Neural-network predictions for real and hypothetical materials (not simulated directly).

| Formula | Functional | Free energy of grain boundary segregation [eV] |
|---|---|---|
| Sc in Al at 450 K | ML-DFT-r2SCAN | -0.4 |
| Ca in Cu at 850 K | ML-DFT-r2SCAN | -1.3 |
| La in Ni at 800 K | ML-DFT-r2SCAN | -2.2 |
| N in the Pt matrix (T = 400 K) | ML-DFT-r2SCAN | -0.5 |